Approximate values: calculated results with some random noise added.

Approximate HSE segregation energy from bulk In0.25Ga0.75N for Sn replacing Ga or In at the interface of In0.25Ga0.75N grown on GaN(0001) (2.85×10¹⁴ per cm²): -0.04 eV.
For reference, the approximate r²SCAN segregation energy from bulk Si0.75Ge0.25 for selenium occupying germanium or silicon sites at the interface of silicon grown on (001)-oriented Si0.75Ge0.25 (1.66×10¹⁴ per cm²) (remark: the alloy is an ordered stand-in) is about -0.05 eV.
In the case of P substituting for Sb at the InAs/GaSb(001) heterointerface (1.33×10¹⁴ per cm²), the segregation energy from bulk GaSb from approximate r²SCAN is -0.1 eV.
The ΔE_seg (bulk Ge → interface) obtained with approximate r²SCAN for the Ge/Si0.25Ge0.75(001) heterojunction with an interfacial Ge or Si atom replaced by C (0.79×10¹⁴ per cm²) (remark: the alloy is an ordered stand-in) is about -0.1 eV.
What does approximate r²SCAN give for the segregation energy from bulk Si0.75Ge0.25 of an interstitial F atom at the Si0.75Ge0.25-on-Si(001) interface (0.84×10¹⁴ per cm²) (remark: the alloy is an ordered stand-in)? 0.1 eV.
Within approximate HSE, the segregation energy from bulk GaAs for Sn in place of Ga or In at the interface of In0.5Ga0.5P on GaAs(001) (1.56×10¹⁴ per cm²) comes to about -0.13 eV.
Approximate r²SCAN segregation energy from bulk In0.5Ga0.5As for Ge replacing Ga or In at the interface of In0.5Ga0.5As grown on InP(001) (0.72×10¹⁴ per cm²): 0.13 eV.
The approximate r²SCAN data give the ΔE_seg (bulk Ge → interface) for an interfacial C_Ge or C_Si defect in the Ge/Si(110) heterostructure (1.59×10¹⁴ per cm²) as -0.29 eV.
In the approximate r²SCAN description of S substituting for Ge at the interface between GaAs and the Ge(001) substrate (0.78×10¹⁴ per cm²), the ΔE_seg (bulk Ge → interface) is -0.69 eV.
The approximate HSE value of the segregation energy from bulk GaAs for B replacing Al or Ga at the interface of Al0.5Ga0.5As grown on GaAs(001) (1.56×10¹⁴ per cm²) is about 0.0 eV.
We report the approximate HSE segregation energy from bulk In0.5Ga0.5As for Te substituting for As at the In0.5Al0.5As/In0.5Ga0.5As(001) heterointerface (1.44×10¹⁴ per cm²) as 0.1 eV.
For Mg replacing Ge or Si at the interface between Si0.5Ge0.5 and the Si(001) substrate (0.84×10¹⁴ per cm²) (remark: the alloy is an ordered stand-in), approximate r²SCAN gives the segregation energy from bulk Si0.5Ge0.5 as about 0.05 eV.
For reference, the approximate r²SCAN ΔE_seg (bulk Ge → interface) for interstitial O at the Ge/Si0.25Ge0.75(001) interface (1.59×10¹⁴ per cm²) (remark: the alloy is an ordered stand-in) is about -1.8 eV.
According to approximate r²SCAN, the segregation energy from bulk GaSb for N substituting for Sb at the InAs/GaSb(001) heterointerface (0.66×10¹⁴ per cm²) equals -0.40 eV.
[approximate r²SCAN] The segregation energy from bulk Si0.75Ge0.25 for interstitial F at the Si/Si0.75Ge0.25(001) interface (1.66×10¹⁴ per cm²) (remark: the alloy is an ordered stand-in) is about -0.09 eV.
